Predictions of a model fitted to DFT for materials that may not exist.

According to ML-DFT (r2SCAN), orthorhombic Ca2PSbZn (Cmc2_1) (at 300 kelvin) has a lattice thermal conductivity in 100 nm grains of 1.72 W/(m K). According to ML-r²SCAN+U, orthorhombic Ge3Mo2O15Y3 (Pca2_1) (at 300 kelvin) has a lattice thermal conductivity in 100 nm grains of 2.88 W/(m K). According to ML-r²SCAN+rVV10, monoclinic La4S3Se3 (Cm) (at 300 kelvin) has a lattice thermal conductivity in 100 nm grains of 1.51 W/(m K). At the ML-DFT (r2SCAN) level, orthorhombic Be2MgSe3 (Imm2) (at 300 kelvin) shows a lattice thermal conductivity in 100 nm grains of 11.9 W/(m K). At the ML-DFT (r2SCAN) level, GaRuO4 (P21/c) (at 300 K) shows a lattice thermal conductivity in 100 nm grains of 9.8 W/(m K). According to ML-r²SCAN+U, rhombohedral CsO8S2V (R-3) (at 300 kelvin) has a lattice thermal conductivity in 100 nm grains of 1.74 W/(m K). According to ML-r²SCAN+rVV10, ScOCl (P4/nmm) (at 300 K) has a lattice thermal conductivity in 100 nm grains of 6.1 W/(m K). According to ML-DFT (r2SCAN), monoclinic Al2O6Sr3 (P2_1/c) (at 300 kelvin) has a lattice thermal conductivity in 100 nm grains of 1.72 W/(m K). At the ML-r²SCAN+rVV10 level, K2NaP (P63/mmc) (at 300 K) shows a lattice thermal conductivity in 100 nm grains of 1.18 W/(m K). According to ML-r²SCAN+U, rhombohedral FeO8RbS2 (R-3) (at 300 kelvin) has a lattice thermal conductivity in 100 nm grains of 1.59 W/(m K). According to ML-r²SCAN+rVV10, tetragonal BaBi7S42Sb21Se2 (I-4) (at 300 kelvin) has a lattice thermal conductivity in 100 nm grains of 0.53 W/(m K). At the ML-r²SCAN+U level, rhombohedral Ba4CaMn2O12W (R3m) (at 300 kelvin) shows a lattice thermal conductivity in 100 nm grains of 1.20 W/(m K).